Crystal & Space group & System & Method & Remark & Result \\
\hline
Ac$_{3}$FeAl$_{2}$O$_{9}$ & P$\bar{3}$m1, #164 & - & ML-r2SCAN+U & - & enthalpy of formation -3.41 eV per atom \\
BiMnInO$_{5}$ & Pbam, #55 & - & ML-r2SCAN+U, with HSE06's ε∞ & - & ε$_{s}$ 34.8 \\
UReB$_{3}$ & P6$_{3}$/mmc, #194 & - & ML-PBEsol & - & bulk resistivity at room temperature 45.2 μΩ·cm \\
Y$_{4}$As$_{3}$ & I$\bar{4}$3d, #220 & As/Y site exchange, charge: 0 & ML-r2SCAN+rVV10 & - & site-exchange energy for two neighboring atoms 5.50 eV \\
MoN (10$\bar{1}$1) covered by Pt (111) & - & - & ML-r2SCAN+rVV10 & this method failed a lab check & work of separation (WoS) 3.76 J m⁻² \\
VFeSi4F2 & P4/mmm & - & ML-r2SCAN & - & enthalpy of formation -0.88 eV per atom \\
Pt3Cu on amorphous HfO2 with 7 O/nm² between them & - & - & ML-r2SCAN & a learned potential made the glass & work of separation with slabs frozen at the interface geometry 2.22 J m⁻² \\
AgZr gate electrode on a-ZrO$_{2}$, interfacial oxygen 4.5 nm⁻² & - & - & ML-r2SCAN & a learned potential made the glass; this method failed a lab check & effective workfunction Φ$_{eff}$ 3.64 eV \\
Ag2ZnSiS4 & I-4 & - & ML-r2SCAN & - & high-frequency dielectric constant ε$_{∞}$ 5.84 \\
Ba$_{6}$In$_{2}$CoGe & Pmm2, #25 & - & ML-r2SCAN & - & predicted E$_{gap}$ 0.00 eV \\
Ta3C2 & R-3c & - & ML-r2SCAN & - & incompressibility 293 GPa \\
SrMg$_{2}$Os$_{3}$Si$_{9}$ & C2/m, #12 & - & ML-r2SCAN & - & shear modulus G 81 GPa \\
Ga$_{4}$Fe$_{8}$Bi$_{7}$Rh$_{3}$ & R$\bar{3}$m, #166 & - & ML-r2SCAN & without LO-TO splitting & maximum zone-center phonon frequency (no LO-TO splitting) 252 cm⁻¹ \\
Cs2AgYH6 & Fm-3m & (111) surface & ML-r2SCAN & - & surface formation energy 0.29 J m⁻² \\
YPO$_{4}$ (100) covered by Cu$_{3}$Au (111) & - & - & ML-r2SCAN+rVV10 with HSE06 band edges & - & Φ$_{Bn}$ 3.78 eV \\
Ca2La2Zn3Ni2 & P2/m & Ni and La on each other's sites, charge: 0 & ML-r2SCAN & - & site-exchange energy for two neighboring atoms 2.59 eV \\
BaCa5O6 & C2/m & O vacancy & ML-r2SCAN with HSE06 band edges & further charges may be stable & charge-state transition level (0/+) referenced to the VBM 3.93 eV \\
Li2Al2SeS3 & #5 & - & ML-r2SCAN & - & shear modulus G 22.9 GPa \\
GeTeS & P$\bar{4}$, #81 & - & ML-r2SCAN and r2SCAN+rVV10 & - & high-frequency dielectric constant ε$_{∞}$ 7.71 \\
Ta$_{3}$GaC & Cmcm, #63 & neutral missing gallium atom (V$_{Ga}$), Ga-rich limit & ML-r2SCAN & - & formation enthalpy 2.83 eV \\
PdAu$_{2}$F$_{8}$ & P2$_{1}$/c, #14 & T = 300 K & ML-r2SCAN & - & lattice thermal conductivity without isotope scattering 1.70 W m-1 K-1 \\
ordered Zn$_{5}$In$_{0.125}$Ga$_{0.875}$Rh$_{2}$ & Pbcm, #57 & - & ML-r2SCAN & - & incompressibility 134 GPa \\
Ca(NH$_{3}$)$_{2}$Br$_{2}$ & C2/m, #12 & - & ML-r2SCAN+rVV10 & - & m$_{e}$* 0.41 m₀ \\
amorphous Hf44La30C15Ga11 oxide & - & - & ML-r2SCAN with HSE06's shift & a learned potential made the glass; this method failed a lab check & predicted Tauc gap 5.39 eV \\